ML estimates for known or invented materials (not calculations).

[ML-r²SCAN+U and HSE06] NiZrSnO6 (P312): static k value = 21
[an ML model of the study of adsorption in HSE06 (starting from r²SCAN+rVV10's structures)] Sc4GaPSe2 (P2/m), (10-1) surface: sulfur adsorption energy calculated with the HSE06 hybrid functional = -1.8 eV
[ML-r²SCAN with HSE06 band edges] Cs2 Mg1 Sn1 Te4 (P-3m1), Snᵢ, at the chemical potential limit most favorable to the defect (remark: further charges may be stable): defect formation enthalpy with the Fermi energy at midgap = 0.8 eV
[ML-r²SCAN] Br8 Ca3 I4 Li6 (P-42c): electronic contribution to the dielectric constant from r2SCAN = 3.1
[ML-r²SCAN] Cu5 In7 La3 Ru1 (I4mm): estimated Eg = 0.0 eV
[ML-r²SCAN+rVV10] Ir1 Sc2 Y5 (Pbam): bulk elastic modulus = 53 GPa
[ML-r²SCAN+rVV10] amorphous Nb42Ti29Ta15Mo14 oxide (remark: a learned potential made the glass): gravimetric density = 4.8 g/cm^3
[ML-r²SCAN] As1 Sb3 Zr5 (P6₃/mcm): room-temperature resistivity = 81 uOhm cm
[ML-r²SCAN+rVV10] SrZn₂As₂ (10-11) (P-3m1)/SrTiN₂ (001) (P4/nmm) stack (remark: this method failed a lab check): work per unit area to separate the interface into two free surfaces = 1.0 J/m2
[ML-HSE] Cl7 Rb1 (Cmcm): estimated Eg = 3.2 eV
[ML-r²SCAN+rVV10] Cd1 Cl1 Hg1 Sb1 (Pmma): hole effective mass = 0.4 mₑ
[ML-HSE] C10H12ClNO3 (P21): estimated Eg = 4.6 eV
[ML-r²SCAN+rVV10 with HSE06 band edges] LiB₃O₅ (100) (Pna2₁) on a BP (100) (F-43m) substrate, coincidence cell 2: valence band offset Ev(LiB₃O₅) − Ev(BP) = -4.5 eV
[ML-r²SCAN] ScRh₃ on top of ZnS (001): interfacial energy γ = -0.2 J/m2
[ML-HSE] La₀.₄₆Te₀.₂₈Y₀.₂₆Ox glass (remark: a learned potential made the glass): estimated band gap (tail states included) = 4.1 eV
[ML-r²SCAN] SrCo2P2N (I4/mmm): free-carrier plasma frequency = 3.3 eV